Machine-learning estimates, not calculations

Calculations on P4/mbm V3B2(201) on Pm-3m Ca3PN(110) with ML-predicted r2SCAN+rVV10 (remark: this method failed a lab check: work of separation) yield a work of separation of 1.35 J m-2. Calculations on A15 Nb3Te(110)/cubic Cu3Au(110) with ML-predicted r2SCAN+rVV10 yield a work of separation of 4.11 J m-2.